Estimated by a model fitted to DFT

A nearest-neighbor Te_O–Sn_Hf pair in orthorhombic hafnia (HfO2) [Pca21, No. 29] was studied in ML-estimated HSE (remark: shallow levels aren't counted), where its transition level (0/-2) above E_v equals 4.65 eV.